Rough figures, taken from calculations and perturbed at random

Crystal & Symmetry & System & Functional & Remark & Result \\
\hline
monoclinic Ga2O3 & - & Ca–vacancy defect pair (Ca_Ga–V_O) & approximate HSE06 & - & transition level above valence band (+1/-1) 3.19 eV \\
Si & - & Al–C defect pair (Al_Si–C_i) & approximate HSE06 & Al_Si–C_i(+1) can rearrange into a lower defect; Al_Si–C_i can rearrange into a lower defect & transition level above valence band (+1/0) -0.21 eV \\
cubic BAs & - & vacancy–vacancy defect pair (V_As–V_B) & approximate HSE06 & v_As–v_B(-1) can rearrange into a lower defect; v_As–v_B can rearrange into a lower defect & transition level above valence band (0/-1) 0.62 eV \\
monoclinic ordered Hf0.5Zr0.5O2 & Pc, No. 7 & Si–Ta defect pair (Si_Hf–Ta_Hf), alloy with ordered site occupancy & approximate HSE06 & - & transition level above valence band (+2/+1) 0.7 eV \\
alpha-Al2O3 & R-3c, No. 167 & Mg–vacancy defect pair (Mg_Al–V_O) & approximate HSE06 & - & transition level above valence band (+1/0) 3.13 eV \\
m-HfO2 & - & O self-interstitial (O_i) & approximate HSE06 & - & transition level above valence band (+1/0) 1.51 eV \\
h-BN & P63/mmc & C on B's site next to Si on B's site & approximate HSE06 & - & transition level above valence band (+1/0) 2.81 eV \\
4H-SiC & P63mc, No. 186 & B–Ga defect pair (B_C–Ga_Si) & approximate HSE06 & B_C–Ga_Si(+4) can rearrange into a lower defect; B_C–Ga_Si(+4) may not be converged; at or just beyond a band edge in HSE06 & transition level above valence band (+4/0) -0.29 eV \\
AlAs & - & Al vacancy (V_Al) & approximate HSE06 & v_Al can rearrange into a lower defect & transition level above valence band (-1/-2) 1.28 eV \\
GaN & - & In–Mn defect pair (In_Ga–Mn_Ga) & approximate HSE06 & - & transition level above valence band (0/-1) 2 eV \\
cubic CaF2 & - & La–F defect pair (La_Ca–F_i) & approximate HSE06 & - & transition level above valence band (+1/0) 1.25 eV \\
GaP & - & O–H defect pair (O_P–H_i) & approximate HSE06 & at or just beyond a band edge in HSE06 & transition level above valence band (0/-2) 2.09 eV \\
2H-MoS2 & P63/mmc & C on S's site next to Cl on S's site & approximate HSE06 & - & transition level above valence band (+1/0) -0.17 eV \\
zinc-blende ZnSe & F-43m & Li on Zn's site next to interstitial H & approximate HSE06 & - & transition level above valence band (0/-2) 2.42 eV \\
cubic ZnS & - & Al–Al defect pair (Al_Zn–Al_Zn) & approximate HSE06 & - & transition level above valence band (+2/0) 3.54 eV \\
AlN & - & Y–vacancy defect pair (Y_Al–V_N) & approximate HSE06 & - & transition level above valence band (+2/+1) 1.41 eV \\